Hg2Cd2Y2Te3S4 (P-1) | ML-r²SCAN and r²SCAN+rVV10 | static dielectric constant ε_0: 15.8
Zn9Ca3B4S18 (P4/mcc) | ML-r²SCAN and r²SCAN+rVV10 | static dielectric constant ε_0: 10.1
copper manganese oxide Cu5Mn5O13 (P1) | ML-PBEsol+U | static dielectric constant ε_0: 18.5
NiI2O6 (P-31m) | ML-r²SCAN+U, with HSE06's ε∞ | static dielectric constant ε_0: 12.9
ordered Y2Te1.5S1.5 (R3m) | ML-r²SCAN+rVV10 | static dielectric constant ε_0: 15.4
C14H18O2 (P-1) | ML-r2SCAN meta-GGA | static dielectric constant ε_0: 3.69
strontium zirconium zinc nitride Sr6Zr3Zn3N10 (P3m1) | ML-r²SCAN and HSE06 | static dielectric constant ε_0: 37.6
Rb4I2O9 (C2/c) | ML-r²SCAN0 | static dielectric constant ε_0: 6.8
Cu2BaGeSe4 (P3_121) | ML-r²SCANh | static dielectric constant ε_0: 11.0
magnesium tantalum fluoride MgTa2F12 (C2/c) | ML-r²SCAN+U+rVV10 and HSE06 | static dielectric constant ε_0: 5.21
ordered Ca0.75Sr0.25Te (Cmmm) | ML-r²SCAN and r²SCAN+rVV10 | static dielectric constant ε_0: 11.1
monoclinic lanthanum nickel manganite | ML-r²SCAN+U and HSE06 | static dielectric constant ε_0: 22.4